| Compound | Symmetry | System | Theory | Remark | Result |
|---|---|---|---|---|---|
| Cd2In2Te5 | P21 | - | ML-r²SCAN+rVV10 | without LO-TO splitting | ω<sub>max</sub>(Γ) 182 1/cm |
| Al<sub>0.0625</sub>Ga<sub>0.9375</sub>As–GaAs heterointerface (substrate: InP(110)) | - | - | ML-HSE06+SOC | this method failed a lab check | ΔE<sub>v</sub> (Al<sub>0.0625</sub>Ga<sub>0.9375</sub>As relative to GaAs) -0.04 eV |
| Mo<sub>35</sub>N<sub>25</sub>Ti<sub>40</sub> glass (mass density 2.459 g cm⁻³) | - | - | ML-r²SCAN+rVV10 | a learned potential made the glass | E 205 GPa |
| Pm-3m AuZn(110) on R3c BiFeO3(11-20) | - | - | ML-r²SCAN+rVV10 | this method failed a lab check | interface separation energy 1.48 J m⁻² |
| C | P63/mmc | dilute Ir solute | ML-r²SCAN+rVV10 | - | enthalpy of solution from the pure element 5.61 eV |
| Hf<sub>2</sub>Ta<sub>3</sub>Te<sub>9</sub>Au | Fd-3m | - | ML-r²SCAN+rVV10 | - | B<sub>0</sub> 60 GPa |
| (11-20) SiNF<sub>7</sub> surface | R3m | - | ML-r²SCAN+rVV10 | - | ionisation energy 9.99 eV |
| Sn(100) on Y2O3(110) (bixbyite structure) | - | - | ML-r²SCAN+rVV10 | this method failed a lab check | work of interfacial separation per unit area 0.84 J m⁻² |
| ZnTe(110)/Ag<sub>2</sub>SeO<sub>4</sub>(011) interface | - | - | ML-r²SCAN+rVV10 | this method failed a lab check | interface separation energy 0.73 J m⁻² |
| K<sub>7</sub>Sr<sub>2</sub>NpAg<sub>4</sub>O<sub>14</sub> | C2/m | Np<sub>i</sub>, in the growth environment that most promotes this defect | ML-r²SCAN with HSE06 band edges | further charges may be stable | defect formation energy E^f for a mid-gap Fermi level 5.02 eV |
| LaRh<sub>3</sub>/3C-SiC(001) metal-semiconductor junction | - | - | ML-r²SCAN with HSE06 band edges | this method failed a lab check | E<sub>c</sub> − E<sub>F</sub> at the interface 0.66 eV |
| CaAg(111)/CaBr<sub>2</sub>(010) interface | - | - | ML-r²SCAN+rVV10 | this method failed a lab check | interface separation energy 0.55 J m⁻² |
| RuFe deposited on amorphous HfO<sub>2</sub> | - | - | ML-r2SCAN | a learned potential made the glass | unrelaxed work of adhesion 2.11 J m⁻² |
| TiTa<sub>3</sub> | Amm2 | - | ML-r2SCAN | - | G 51 GPa |
| (001) LiAlW<sub>2</sub>Si<sub>3</sub>N<sub>8</sub> surface | Pmma | - | ML-r2SCAN | - | ionisation energy 4.14 eV |
| Ba6IrIn | C2/m | - | ML-r²SCAN+rVV10 | - | G 6.8 GPa |
| Sn in Ru at 700 K | - | - | ML-r2SCAN | - | grain-boundary segregation free energy ΔG<sub>seg</sub> -0.69 eV |
| (010) In<sub>2</sub>Po<sub>3</sub> surface | Imm2 | - | ML-r2SCAN | - | WF 4.60 eV |
| cuprous tetrachloroaluminate (CuAlCl<sub>4</sub>) | Pna2<sub>1</sub> | - | ML-r²SCAN and r²SCAN+rVV10 | - | ε<sub>s</sub> 4.49 |
| MgSn<sub>2</sub> | R-3m | - | ML-r2SCAN | - | formation energy per atom -0.01 eV/atom |
| (010) Li<sub>2</sub>SrPbV<sub>2</sub>O<sub>8</sub> surface | Pc | - | ML-r2SCAN | - | surface energy γ 0.58 J m⁻² |
| Sc3Al10Zn2Sn7Pt2 | R-3m | - | ML-r2SCAN | - | estimated E<sub>g</sub> 0.00 eV |
| (0001) RbY<sub>2</sub>Se<sub>2</sub> surface | P-3m1 | - | ML-r2SCAN | - | ΔE_COOH* (r2SCAN) -1.89 eV |
| Y<sub>6</sub>WO<sub>12</sub>(10-11)/MgSiN<sub>2</sub>(010) interface | - | - | ML-r²SCAN+rVV10 | this method failed a lab check | interface separation energy 1.99 J m⁻² |
| amorphous La93Hf7 oxynitride with 47% N | - | - | ML-r²SCAN+rVV10 | a learned potential made the glass | ΔE<sub>f</sub> -2.54 eV/atom |
| Mo host with Li solute at T = 500 K | - | - | ML-r2SCAN | - | grain-boundary segregation free energy ΔG<sub>seg</sub> -0.59 eV |
| (001) stannite copper iron tin sulphide surface | - | from the bulk band edges | ML-r2SCAN | - | ionisation energy 4.96 eV |
| yttrium orthotantalate (YTaO<sub>4</sub>) | I4<sub>1</sub>/a | Ta<sub>Y</sub> | ML-DD-RSH-CAM | further charges may be stable | (0/1−) charge transition level above the VBM 6.40 eV |
| In<sub>0.0625</sub>Al<sub>0.9375</sub>As<sub>0.875</sub>Sb<sub>0.125</sub>–Ge heterointerface (substrate: AlAs(001)) | - | - | ML-HSE06+SOC | this method failed a lab check | ΔE<sub>c</sub> (Ge relative to In<sub>0.0625</sub>Al<sub>0.9375</sub>As<sub>0.875</sub>Sb<sub>0.125</sub>) -0.03 eV |
| amorphous Sc0.9Al0.1O1.5 on monolayer MoSe2 | - | - | ML-r²SCAN with hybrid band edges | a learned potential made the glass; this method failed a lab check | conduction-edge offset (Sc<sub>0.9</sub>Al<sub>0.1</sub>O<sub>1.5</sub> relative to MoSe<sub>2</sub>) 2.38 eV |
| ZnRh<sub>2</sub>O<sub>4</sub>(111)/Hf<sub>5</sub>Al<sub>3</sub>N(10-11) interface | - | - | ML-r²SCAN+rVV10 | this method failed a lab check | interface separation energy 5.01 J m⁻² |
| As<sub>13</sub>Ge<sub>12</sub>Se<sub>16</sub>Te<sub>59</sub> glass | - | - | ML-r²SCAN+D3 | a learned potential made the glass | formation energy E<sub>f</sub> 0.05 eV/atom |